Machine-learning estimates, not calculations

Within ML-r2SCAN+rVV10, the CoAl (110) (Pm3̄m)/AuZn (110) (Pm3̄m) interface is found to have a W_sep of 3 J m⁻².
Within ML-r2SCAN+rVV10, the MnTe (101̄0) (P6₃/mmc)/AgCuS (001) (Cmcm) interface is found to have a W_sep of 1.1 J m⁻².
Within ML-r2SCAN+rVV10, the TlBiS₂ (0001) (R3̄m)/Pd₃P₂S₈ (0001) (P3̄m1) interface is found to have a W_sep of 0.3 J m⁻².
the SrN₆ (011) (Fddd)/NbFeSb (110) (F4̄3m) interface was studied in ML-r2SCAN+rVV10, where its W_sep equals 1.1 J m⁻².